ML-r2SCAN+rVV10 predicts that Pm-3m LaMg(110) on P4/mmm MnIr(110) (remark: this method failed a lab check) has an interface separation energy of 3.4 J/m².
ML-HSE06 predicts that Fr2CaMg2F16 (space group C2/m, #12) has a high-frequency dielectric constant of 2.3.
ML-r2SCAN+rVV10 predicts that amorphous Si0.6B0.22Mg0.18OxNy (N/(N+O) = 0.44) (remark: a learned potential made the glass) has a formation energy E_f of -2.0 eV per atom.
ML-r2SCANh predicts that Rb4RuSb(IO3)10 (space group C2, #5) has an estimated VBM–CBM gap of 2.3 eV.
ML-r2SCAN+rVV10 gives C5H8AgBrP2 (space group C2/m) a CBM effective mass of 1.5 m₀.
an ML model of the study of adsorption in HSE06+D4 (starting from r2SCAN's structures) gives the (0001) surface of NaTi2O3 (space group P-3m1) a Cl adsorption energy (HSE06+D4) of -2.4 eV.
ML-r2SCAN gives the (11-20) surface of Ti4GaSb (space group P-6m2) a surface formation energy of 1.6 J/m².
ML-r2SCAN gives LiSbN2 (space group I-42d) an estimated VBM–CBM gap of 1.8 eV.
ML-r2SCAN predicts that the (100) surface of Cu3Sn2Zn4 (space group C2/m, #12) has a surface formation energy of 0.6 J/m².
ML-r2SCAN+rVV10 with HSE06 band edges predicts that a film of P63mc BeO (10-10) on R-3m RbDyO2 (10-14), fit 2 (remark: 4f levels left out) has a band offset VBM(BeO) − VBM(RbDyO2) of -1.6 eV.
ML-r2SCAN predicts that an isolated Sn impurity in bcc Ca has a solution energy relative to the elemental solute of -1.4 eV.
ML-r2SCAN+rVV10 gives a pair of As_Sb and Sb_As antisite defects in ordered InSb0.5As0.5 (space group P-4m2, #115) (charge: 0) a close anti-site pair energy of -0.1 eV.
ML-r2SCAN gives the (0001) surface of Mg3Ru4Co (space group R-3m, #166) a surface formation energy of 1.7 J/m².
ML-HSE06+SOC gives the In0.875Ga0.125As0.25P0.75/Ga0.5625In0.4375As heterojunction on a (001) InP substrate (remark: this method failed a lab check) a band offset VBM(In0.875Ga0.125As0.25P0.75) − VBM(In0.4375Ga0.5625As) of -0.3 eV.
ML-HSE06+SOC gives In0.6875Ga0.3125P/AlAs on InP(110) (remark: this method failed a lab check) a band offset VBM(In0.6875Ga0.3125P) − VBM(AlAs) of 0.0 eV.
ML-r2SCAN predicts that Ta2AlPtSn2 (space group Pm, #6) has a hole effective mass of 1.1 m₀.